Surrogate-model predictions for materials that may not exist.

compound & space group & system & theory & remark & result \\
\hline
Ba₄Bi₂O & I4mm, no. 107 & lanthanum atom occupying a barium lattice site & ML-HSE06 hybrid DFT & further charges may be stable & transition level above valence band (+1/0) 1.1 eV \\
Rh (111)/monolayer SnO & - & - & ML-r2SCAN+rVV10 & - & unrelaxed work of separation 2.3 J/m² \\
YGaTiO₅(100) surface & C2/c, no. 15 & - & ML-r2SCAN meta-GGA & - & ionization energy 6.6 eV \\
BaSrMgPd & R3m & neutral Pd vacancy, Pd-rich & ML-r2SCAN meta-GGA & - & defect formation energy 1.6 eV \\
amorphous arsenic-tellurium-selenium (49 at.% As, 35 at.% Te and 16 at.% Se) & - & - & ML-r2SCAN+D3 & a learned potential made the glass & formation energy 0.1 eV/atom \\
Y₆AlO₉F₃ & Pc, no. 7 & - & ML-r2SCAN meta-GGA & - & static permittivity 14 \\
Si₂Se₃ & R3̄c, no. 167 & for T = 300 K & ML-r2SCAN+rVV10 & - & isotopically pure lattice thermal conductivity 5 W/(m K) \\
Ga₈SiAg₈Ge₇Se₃₂ & P1̄, no. 2 & selenium vacancy defect & ML-r2SCAN with HSE06 band edges & further charges may be stable & transition level above valence band (+1/0) 0.4 eV \\
a-Al₂₈.₇Nb₈.₁O₆₃.₂ & - & - & ML-r2SCAN meta-GGA & a learned potential made the glass & static dielectric constant 12 \\
interface between Ag (111) and Re-ended rhenium diboride-structured ReB₂ (0001) & - & - & ML-r2SCAN+rVV10 & this method failed a lab check & work of separation 2.9 J/m² \\
ZrCu4Ga & F-43m & - & ML-r2SCAN meta-GGA & - & shear modulus 48 GPa \\
SrCd2S3 & P1 & Cl on S's site & ML-HSE06 hybrid DFT & further charges may be stable & transition level above valence band (+1/0) 2.5 eV \\
ScIn3 on AlGaN2(10-10) & - & - & ML-r2SCAN with HSE06 band edges & this method failed a lab check & electron barrier 1.4 eV \\
La2Y4Sn3Se2 & I4/mmm & - & ML-r2SCAN meta-GGA & - & energy of formation -1.4 eV/atom \\
beta-diiron trioxide & - & oxygen vacancy defect, under the most favorable growth conditions for the defect & ML-r2SCAN with HSE06 band edges & further charges may be stable & formation energy with Fermi level in mid gap 0.6 eV \\
boron subarsenide & R3̄m, no. 166 & for T = 300 K & ML-r2SCAN+rVV10 & - & isotopically pure lattice thermal conductivity 164 W/(m K) \\
amorphous Si77Al8B8Zr7 oxynitride with 38% N & - & - & ML-r2SCAN meta-GGA & a learned potential made the glass & static dielectric constant 6.5 \\
Ba₃RhN₃ & Pmmn, no. 59 & - & ML-r2SCAN meta-GGA & - & predicted band gap 0.0 eV \\
ordered Sr₀.₅Ca₀.₅O & P4/mmm, no. 123 & - & ML-r2SCAN meta-GGA & - & electronic permittivity by r2SCAN 3.5 \\
GdAl₂₂O₃₄ & P1̄, no. 2 & neutral oxygen vacancy defect, O-rich & ML-r2SCAN meta-GGA & - & defect formation energy 6.0 eV \\
amorphous SiO2/HfO2 with an oxide layer of 75% V and 25% Te & - & - & ML-r2SCAN meta-GGA & a learned potential made the glass; this method failed a lab check; the HfO2 is largely crystalline & threshold shift -0.47 V \\
Li₂V₃As₃O₁₂ & P1̄, no. 2 & - & ML-r2SCAN+U and HSE06 & - & electronic permittivity 3.8 \\
MgGe2O5 & Cmcm & - & ML-r2SCAN+U & - & energy of formation -2.1 eV/atom \\
BaZn₂(PO₄)₂ & P2₁/c, no. 14 & interstitial hydrogen, under the most favorable growth conditions for the defect & ML-r2SCAN with HSE06 band edges & further charges may be stable & formation energy with Fermi level in mid gap 1.0 eV \\
Pt3Sn(111) on ZrC(110) (rock salt structure) & - & - & ML-r2SCAN+rVV10 & this method failed a lab check & work of separation 3.9 J/m² \\
titanium digermanide(112̄1) surface & P6₂22, no. 180 & - & ML-RPBE & - & adsorption energy of S by RPBE -1.6 eV \\
amorphous Ni65Sr21Zr14 oxide & - & - & ML-r2SCAN meta-GGA & a learned potential made the glass & static dielectric constant 14 \\
In₉Co₉BiP₁₂ & P4̄2m, no. 111 & - & ML-r2SCAN meta-GGA & - & energy of formation -0.3 eV/atom \\
interface between Ag (111) and CrB-structured NbB (010) & - & - & ML-r2SCAN+rVV10 & this method failed a lab check & work of separation 2.8 J/m² \\
Mg₃Ti₄Co₄Cu₃Sb₇(101̄1) surface & R3, no. 146 & from the bulk band edges & ML-r2SCAN meta-GGA & - & ionization energy 4.2 eV \\
HfGa₂ on top of α-Ga₂O₃ (0001) & - & - & ML-r2SCAN with HSE06 band edges & this method failed a lab check & electron barrier 0.2 eV \\
Rh(001) on SnO(001) (litharge structure) & - & - & ML-r2SCAN+rVV10 with HSE06 band edges & - & electron barrier 0.1 eV \\